Estimates, from a fitted model

For each compound: ML-estimated formation enthalpy [eV/atom]; ML-estimated Hill shear modulus [GPa]
Cs2KCeCl6 | -2.48 8.8
MnSn2Fe | -0.08 46.3
LuPt7 | -0.49 80
iridium tetrafluoride (IrF4) | -1.48 16.1
K4Na3ErZn2Cl14 | -2.13 9.6
ZrC2 | -0.48 115
Eu3Ge4 | -0.76 31.3
Ba3Hg2 | -0.45 9.7
TiP3 | -0.68 71
In2NiAg6S7 | -0.36 16.1
Br3N2 | 0.24 5.1
Tb3IO8 | -2.75 65
TmNbS4 | -1.55 28.6
Li2GePd2F10 | -2.37 25.7
Sn0.73Al0.27O2 | -2.26 109
gallium monoiodide (GaI) | -0.43 11.1